We used a machine-learned model to estimate what the named method would give for every value below; these are not calculations or measurements. Some random noise has been added.

With estimated r2SCAN+rVV10, the impurity-modified work of separation for the W(110)-on-Mo-ended Mo2B(001) interface carrying a sheet density of 8.2e14 Cr atoms per cm² (remark: this method has passed no lab check, and failed one on pairs that react) is 5.2 J/m².
We consider an extra Ta atom between lattice sites placed at the MoNi4-on-Si(111) interface (remark: an idealized interface), for which the estimated DFT (r2SCAN) bulk-to-interface segregation energy is -2.51 eV.
We consider an interface between NbAl3 and Si(111) containing one Cr atom in an interstitial position (remark: an idealized interface), for which the estimated DFT (r2SCAN) best-site segregation energy is -2.16 eV.
Based on estimated DFT (r2SCAN), the interfacial work of separation (both surfaces relaxed, impurity retained by the one that binds it more strongly) for a layer of TiN(001) on a substrate of Ti-ended TiB2(0001) with 11.6 atoms of B per square nanometre sandwiched between them (remark: not checked against measurements) is estimated at about 2.5 J/m².
Result for a vacant site bordered by two Sb in substitutional positions in Ge, estimated hybrid DFT (HSE06) level, cluster binding energy (isolated neutral vacancy and dopants minus the neutral cluster): about 3.33 eV.
For the binding energy (positive if they attract) (between neutral defects) of P at the Zn position next to Se at the O position (P_Zn–Se_O) in B4 ZnO, estimated hybrid DFT (HSE06) yields -0.87 eV.
Going by estimated DFT (r2SCAN), the interfacial work of separation for Y(0001) in contact with YF3(010) across an interface containing C impurities at 5.4e14 cm⁻² (remark: not checked against measurements) should be about 0.89 J/m².
The value we adopt for the estimated r2SCAN+rVV10 relaxed separation work of C-ended W2C(110) covered first with H at 3.1 atoms per nm² and then with W(110) (remark: this method has passed no lab check, and failed one on pairs that react) is 3.9 J/m².
This section concerns a single Be atom replacing Ge at the interface between Be (hcp) and Ge(110) (remark: an idealized interface), whose bulk-to-interface transfer energy (dopant energy at the best interface site minus that in the semiconductor) in estimated DFT (r2SCAN) is -0.9 eV.
Evaluating the binding energy (positive if they attract) (between neutral defects) for the Ag-Ta pair (Ag_i–Ta_i) in monoclinic HfZrO4 (hafnium zirconate) (Pc, #7, chemically ordered alloy) with estimated hybrid DFT (HSE06) gives about 0.5 eV.
In the case of an interstitial Cu atom located at the Si(001)/ZrIr2 boundary (remark: an idealized interface), the dopant segregation energy (best interface site relative to the semiconductor interior, negative if the interface is preferred) from estimated DFT (r2SCAN) is -1.07 eV.
In the estimated DFT (r2SCAN) description of the B_Si substitutional defect at the Si(001) face beneath a layer of a-Al2O3 (remark: an idealized interface; a learned potential made the glass), the bulk-to-interface segregation energy is -0.3 eV.
The short answer is that the estimated hybrid DFT (HSE06) complex binding energy (positive = bound) for neutral pair from neutral constituents for a F_{O}-Zn_{i} pair in anatase titanium(IV) oxide (I41/amd, #141) is about 0.26 eV.
